Estimated by a model fitted to DFT

| Crystal | Theory | Remark | Work of separation [J m-2] |
|---|---|---|---|
| Fm-3m Au(100) on R3m NiS(10-11) | estimated r2SCAN+rVV10 | - | 1.52 |
| Fm-3m Li2S(110) on Fd-3m Mg2GeO4(110) | estimated r2SCAN+rVV10 | - | 1.76 |
| Sb (01$\bar{1}$5) (R$\bar{3}$m)/Ru (10$\bar{1}$1) (P6$_3$/mmc) stack | estimated r2SCAN+rVV10 | - | 2.83 |
| Lu (10$\bar{1}$0) (P6$_3$/mmc)/NbGa$_3$ (112) (I4/mmm) stack | estimated r2SCAN+rVV10 | - | 3.07 |
| Ta$_2$AlC (0001) (P6$_3$/mmc)/WB$_2$ (0001) (P6$_3$/mmc) stack | estimated r2SCAN+rVV10 | - | 6.86 |
| PtS$_2$ (0001) (P$\bar{3}$m1)/GaN (0001)B (P6$_3$mc) stack | estimated r2SCAN+rVV10 | - | 0.75 |
| Cd(0001) on ZnO(11−20) (wurtzite structure) | estimated r2SCAN+rVV10 | this method failed a lab check: a work of adhesion's change between two substrates | 0.85 |
| Cmcm NbB(010) on I41/amd Zr9S2(001) | estimated r2SCAN+rVV10 | - | 4.29 |
| Be (0001) in contact with Ta$_3$N$_5$ (011) | estimated r2SCAN+rVV10 | this method failed its lab check | 1.32 |
| C2/c Cu6Sn5(100) on I4/mcm Ta2Ni(101) | estimated r2SCAN+rVV10 | - | 3.6 |
| Pm-3m Ti3AlN(111) on I4/mmm Pa(110) | estimated r2SCAN+rVV10 | - | 3.77 |
| SmRh (100) (Pm$\bar{3}$m)/BaAg$_5$ (11$\bar{2}$1) (P6/mmm) stack | estimated r2SCAN+rVV10 | - | 2.49 |
| Mo$_2$N (101) (I4$_1$/amd)/MgAg (110) (Pm$\bar{3}$m) stack | estimated r2SCAN+rVV10 | - | 2.93 |
| Be (0001) in contact with Hf-ended HfB$_2$ (0001) | estimated r2SCAN+rVV10 | this method has passed no lab check, and failed one on pairs that react | 4.16 |
| Zr$_3$Te (110) (I$\bar{4}$)/GaP (110) (F$\bar{4}$3m) stack | estimated r2SCAN+rVV10 | this method failed a lab check: work of separation | 3.35 |
| Zr$_2$Ni (101) (I4/mcm)/YbPd (111) (Pm$\bar{3}$m) stack | estimated r2SCAN+rVV10 | - | 3.21 |
| MgAu (110) (Pm$\bar{3}$m)/In (101) (I4/mmm) stack | estimated r2SCAN+rVV10 | - | 1.39 |
| P6/mmm TiB2(0001) on Fm-3m TiC(100) | estimated r2SCAN+rVV10 | - | 4.76 |
| CoSi$_2$ (110) (Fm$\bar{3}$m)/Rb$_2$O (110) (Fm$\bar{3}$m) stack | estimated r2SCAN+rVV10 | this method failed a lab check: work of separation | 1.05 |
| Rh (111) (Fm$\bar{3}$m)/SrMnO$_3$ (111) (Pm$\bar{3}$m) stack | estimated r2SCAN+rVV10 | this method failed a lab check: work of separation | 2.29 |
| RhF$_3$ (01$\bar{1}$2) (R$\bar{3}$c)/PdF$_4$ (100) (Fdd2) stack | estimated r2SCAN+rVV10 | - | 1.53 |
| RbLaO$_2$ (10$\bar{1}$4) (R$\bar{3}$m)/SrBi$_2$Ta$_2$O$_9$ (100) (Cmc2$_1$) stack | estimated r2SCAN+rVV10 | - | 1.4 |
| LaMg (100) (Pm$\bar{3}$m)/ZrB$_{12}$ (100) (Fm$\bar{3}$m) stack | estimated r2SCAN+rVV10 | - | 3.33 |
| NdSe (100) (Fm$\bar{3}$m)/YAg (111) (Pm$\bar{3}$m) stack | estimated r2SCAN+rVV10 | - | 1.36 |
| Au (100) (Fm$\bar{3}$m)/Ca$_2$SiO$_4$ (100) (Pnma) stack | estimated r2SCAN+rVV10 | this method failed a lab check: work of separation | 0.73 |
| ZrAl$_3$ (001) (I4/mmm)/NiSi$_2$ (111) (Fm$\bar{3}$m) stack | estimated r2SCAN+rVV10 | - | 2.45 |
| I41md TaP(001) on Im-3m Cs(110) | estimated r2SCAN+rVV10 | - | 0.86 |
| Sr$_3$P$_2$O$_8$ (01$\bar{1}$2) (R$\bar{3}$m)/Y$_2$O$_3$ (110) (Ia$\bar{3}$) stack | estimated r2SCAN+rVV10 | - | 1.44 |
| P21/c NdS2(010) on F-43m AlP(110) | estimated r2SCAN+rVV10 | - | 0.86 |
| YPt$_2$ (110) (Fd$\bar{3}$m)/LaAlO$_3$ (110) (Pm$\bar{3}$m) stack | estimated r2SCAN+rVV10 | this method failed a lab check: work of separation | 1.92 |
| Sn (110) (I4$_1$/amd)/NaAlF$_4$ (010) (Cmcm) stack | estimated r2SCAN+rVV10 | this method failed a lab check: work of separation | 0.22 |
| TiO$_2$ (100) (P4$_2$/mnm)/BaMg$_2$As$_2$ (10$\bar{1}$1) (P$\bar{3}$m1) stack | estimated r2SCAN+rVV10 | - | 0.68 |